Estimated by a model fitted to DFT

ML-predicted r2SCAN+rVV10 predicts that orthorhombic lanthanum gallate (110) grown on orthorhombic disilicon dinitride oxide (100) has a work of separation of 2.68 J/m².
ML-predicted r2SCAN+rVV10 gives cubic silver(111) grown on tetragonal tin dioxide (101) (remark: this method failed a lab check: work of separation) a work of separation of 1.25 J/m².
ML-predicted r2SCAN+rVV10 predicts that copper(001) on lithium gallate (100) (remark: this method failed a lab check: a work of adhesion's change between two substrates) has a work of separation of 1.76 J/m².
ML-predicted r2SCAN+rVV10 predicts that trigonal calcium magnesium nitride (0001) grown on cubic thallium hexachloroplatinate (111) has a work of separation of 0.88 J/m².
ML-predicted r2SCAN+rVV10 predicts that hexagonal cobalt(0001) grown on rhombohedral yttrium oxyfluoride (0001) (remark: this method failed a lab check: work of separation) has a work of separation of 0.47 J/m².
ML-predicted r2SCAN+rVV10 predicts that hexagonal dysprosium(0001) grown on orthorhombic tantalum monoboride (001) has a work of separation of 3.51 J/m².
ML-predicted r2SCAN+rVV10 gives I4/mcm W2B(101) on Pm-3m HoTl(110) a work of separation of 3.51 J/m².
ML-predicted r2SCAN+rVV10 predicts that cubic iron rhodium (100) grown on indium monoselenide (0001) (P-6m2) (remark: this method failed a lab check: work of separation) has a work of separation of 1.92 J/m².
ML-predicted r2SCAN+rVV10 predicts that Ima2 Sr2In2O5(100) on P63mc KSnAs(10-10) has a work of separation of 1.16 J/m².
ML-predicted r2SCAN+rVV10 gives cubic iridium(100) grown on titanium dioxide (112) (I41/amd) (remark: this method failed a lab check: work of separation) a work of separation of 1.73 J/m².
ML-predicted r2SCAN+rVV10 gives tetragonal MnIr(112) grown on cubic copper(111) a work of separation of 3.38 J/m².
ML-predicted r2SCAN+rVV10 gives tetragonal tin(110) grown on orthorhombic platinum silicide (011) a work of separation of 1.52 J/m².
ML-predicted r2SCAN+rVV10 predicts that P4/mmm CoPt(101) on Im-3m Ta(110) has a work of separation of 5.32 J/m².
ML-predicted r2SCAN+rVV10 predicts that hexagonal Ta4AlC3(0001) grown on cubic ZrRu(111) has a work of separation of 4.62 J/m².
ML-predicted r2SCAN+rVV10 gives tetragonal Ba2Nb5O9(001) grown on cubic dititanium carbide (110) a work of separation of 2.37 J/m².
ML-predicted r2SCAN+rVV10 predicts that tetragonal FeNi(001) grown on cubic calcium(111) has a work of separation of 2.29 J/m².